These calculated values have been blurred a little, so none is exact.

For Ge in place of Ga or In at the interface of In0.25Ga0.75As on GaAs(001) (1.56×10¹⁴ per cm²), the approximate r²SCAN segregation energy E_seg from the GaAs interior is about 0.0 eV.
Next is Mg incorporated on Ga or In sites at the In₀.₅Ga₀.₅As/InP(001) heterojunction interface (0.72·10¹⁴ at./cm²), where approximate r²SCAN puts the segregation energy E_seg from the InP interior at -0.2 eV.
Entry for the hydrogen interstitial at the interface between In₀.₅Al₀.₅As and the In₀.₅Ga₀.₅As(001) substrate (1.44·10¹⁴ at./cm²): approximate r²SCAN segregation energy E_seg from the In₀.₅Al₀.₅As interior = about -0.19 eV.
The approximate HSE result for the segregation energy E_seg from the Si₀.₅Ge₀.₅ interior of Zn substituting for Ge or Si at the Si₀.₅Ge₀.₅/Si(110) heterointerface (1.19·10¹⁴ at./cm²) (remark: the alloy is an ordered stand-in) is 0.1 eV.
Based on approximate HSE, the segregation energy relative to bulk silicon for Be substituting for Ge or Si at the Si₀.₇₅Ge₀.₂₅/Si(110) heterointerface (1.19·10¹⁴ at./cm²) (remark: the alloy is an ordered stand-in) is estimated at -0.25 eV.
The approximate r²SCAN number for the segregation energy E_seg from the Si₀.₇₅Ge₀.₂₅ interior of the chlorine interstitial defect at the interface formed by Si₀.₇₅Ge₀.₂₅ on the (001) face of silicon (1.69·10¹⁴ at./cm²) (remark: the alloy is an ordered stand-in) is about -0.03 eV.
The approximate r²SCAN data give the segregation energy E_seg from the Al₀.₂₅Ga₀.₇₅As interior for Zn in place of Al or Ga at the interface of Al0.25Ga0.75As on GaAs(001) (1.56×10¹⁴ per cm²) as about -0.12 eV.
With the approximate r²SCAN functional, the segregation energy relative to bulk silicon for the lithium interstitial defect at the interface formed by Si₀.₇₅Ge₀.₂₅ on the (110) face of silicon (1.19·10¹⁴ at./cm²) (remark: the alloy is an ordered stand-in) works out to -0.06 eV.
Property: segregation energy E_seg from the In₀.₅Ga₀.₅P interior; system: Mn in place of Ga or In at the interface of In0.5Ga0.5P on GaAs(001) (1.56×10¹⁴ per cm²); approximate r²SCAN value: -0.09 eV.
We consider the chlorine interstitial defect at the interface formed by Si₀.₅Ge₀.₅ on the (111) face of silicon (1.95·10¹⁴ at./cm²) (remark: the alloy is an ordered stand-in), for which the approximate r²SCAN segregation energy E_seg from the Si₀.₅Ge₀.₅ interior is about 0.0 eV.
For Te incorporated on As or P sites at the In₀.₅Al₀.₅As/InP(001) heterojunction interface (1.43·10¹⁴ at./cm²), the segregation energy E_seg from the In₀.₅Al₀.₅As interior at the approximate r²SCAN level of theory is -0.07 eV.
Result for interfacial N-site P in the In₀.₂₅Ga₀.₇₅N/GaN(0001) heterostructure (2.85·10¹⁴ at./cm²), approximate HSE level, segregation energy E_seg from the GaN interior: about -0.40 eV.
The approximate r²SCAN result for the segregation energy relative to bulk germanium of Sn in place of Ge or Si at the interface of Ge on Si(110) (1.59×10¹⁴ per cm²) is 0.0 eV.
In this work, the segregation energy E_seg from the Si₀.₅Ge₀.₅ interior for Te substituting for Ge or Si at the Si₀.₅Ge₀.₅/Si(110) heterointerface (1.19·10¹⁴ at./cm²) (remark: the alloy is an ordered stand-in) at the approximate r²SCAN level is -0.08 eV.
